Estimated by a model fitted to DFT

When O substituting for Si adjacent to a single S atom replacing O in alpha-quartz SiO2 (space group P3221) is calculated with estimated HSE06, the reaction energy gain for O_Si(+1) + S_O(0) → O_Si–S_O(+1) is 3.11 eV.
We ran ML-estimated HSE06 on one Te atom in place of a host O atom adjacent to Sr on the In sublattice in bixbyite In2O3 (space group Ia-3) and found that its pair binding energy for a Fermi level at the host's own trapped hole's level is 0.52 eV.
We ran surrogate r2SCAN on C-site In with an adjacent C vacancy in charge state -2 in SiC (3C) and found that its hopping barrier for long-range diffusion is 5.11 eV.
When a nearest-neighbor pair of an extra, interstitial oxygen atom and indium on the gallium site in wurtzite GaN is calculated with ML-HSE06, the binding energy (positive if they attract) (In_Ga(0) + O_i(0) → In_Ga–O_i(0)) is -0.09 eV.
When Ge_int(0) in zinc-blende GaP is calculated with ML-predicted HSE06, the migration enthalpy is 0.82 eV.
We ran estimated HSE06 on a nearest-neighbor pair of substitutional Sr on the Al sublattice and Br in place of one N atom in wurtzite AlN and found that its complex binding energy, Br_N(0) + Sr_Al(-1) → Br_N–Sr_Al(-1) is 0.55 eV.
When Al on B's site next to Ti on B's site in zinc-blende BAs is calculated with surrogate HSE06, the binding energy when E_F lies at the valence band's top is 0.03 eV.
We ran ML-HSE06 on C on Zr's site next to interstitial Zr in monoclinic ZrO2 (space group P21/c) and found that its binding energy when E_F lies at the conduction band's bottom is 3.91 eV.
We ran surrogate HSE06 on the B_Hf-Mo_Hf pair in monoclinic HfO2 (space group P21/c) and found that its binding energy of the complex formed via B_Hf(0) + Mo_Hf(+2) → B_Hf–Mo_Hf(+2) is 0.6 eV.
We ran ML-HSE06 on the 1NN complex of Au on the Si sublattice with O occupying one Si site in diamond cubic Si (space group Fd-3m) (remark: shallow levels aren't counted) and found that its +1/0 level, VBM-referenced is 0.52 eV.
When the Co_i-F_i complex in α-quartz GeO2 (space group P3121) is calculated with ML-predicted HSE06, the stabilization energy of the pair in Co_i(+2) + F_i(-1) → Co_i–F_i(+1) is 2.12 eV.
When diffusing N interstitials in the +1 charge state in zinc-blende CdTe is calculated with ML-estimated r2SCAN, the diffusion barrier is 0.85 eV.